Estimates, from a fitted model

Columns: ML-estimated band gap [eV]; ML-estimated coefficient of thermal conductivity [W m⁻¹ K⁻¹]; ML-estimated bulk modulus [GPa]; ML-estimated atomic volume [Å^3]; ML-estimated Debye temperature [K]
Ag7GeS5Cl 1.47 0.248 49.5 21 169
K2O6SSi 7.00 1.77 42.6 14.1 410
SrCuSeCl 2.69 0.94 50 23 243
NbZn2As3 0.87 4.72 64 22 274
Ba2ScPO6 5.08 4.51 152 12.9 537
TmHfAgTe4 0.52 0.71 43.7 30 160
Cmcm Gd0.78Sc1.22Se3 1.17 1.28 68 24 255
Ba3Br0.1Cl0.9Mo3O8 1.01 2.87 109 15.5 355